The following values are all machine-learning estimates of the named functional's results, rather than calculations or measurements. Some random noise has been added.

As for a Ba_Si-P_C pair in 3C-silicon carbide (No. 216), the binding energy (positive if they attract) (between neutral defects) with estimated hybrid DFT (HSE06) comes out at about 1.6 eV.
This section concerns the vacancy-dopant cluster InZnV in diamond-cubic Ge (Fd-3m), whose full dissociation energy (cost of separating the cluster into a vacancy and individual dopants, all neutral) in estimated hybrid DFT (HSE06) is about 2.0 eV.
Estimated work of separation for the Ce(001)/TaSi2(10-11) stack with 3.6 atoms of fluorine per square nanometre between the layers (remark: this method has passed no lab check, and failed one on pairs that react) (estimated r2SCAN+rVV10): 2.6 J m⁻².
Based on estimated DFT (r2SCAN), the interface segregation energy (lowest-energy interface site minus semiconductor bulk site) for the Te_Si substitutional defect at the interface between ScRh3 and Si(001) (remark: an idealized interface) is estimated at about -1.9 eV.
The estimated r2SCAN+rVV10 result for the relaxed film-substrate work of separation of an overlayer of Rh(111) on LiF(001) with an amount of sulfur equivalent to 1/2 ML at the buried interface (remark: this method failed a lab check: a work of adhesion's change between two substrates) is about 0.3 J m⁻².
Estimated hybrid DFT (HSE06) predicts the binding energy (positive if they attract) (between neutral defects) for a Ge dopant on a N site paired with a N monovacancy in sinoite (Si₂N₂O) to be 2.5 eV.
The estimated DFT (r2SCAN) interfacial dopant segregation energy for phosphorus on a host lattice site at an interface site in the NbPt2/Si(111) stack (remark: an idealized interface) is about -1.0 eV.
